Machine-learning estimates, not calculations

Al (111)/NiSi (210) by surrogate r2SCAN+rVV10 (remark: this method has passed no lab check, and failed one on pairs that react) -> W<sub>sep</sub> 2.48 J/m^2
Ti<sub>3</sub>InN (100) [Pm-3m]/Y<sub>5</sub>Si<sub>3</sub> (10-10) [P6<sub>3</sub>/mcm] by surrogate r2SCAN+rVV10 -> W<sub>sep</sub> 2.81 J/m^2